BaCdGeSe₄ (RT): ML-estimated bandgap = 2.1 electron volts
Hi all, just a reminder that the ML-estimated band gap of Rb₃Ba₂VO₆ is 4.0 electron volts.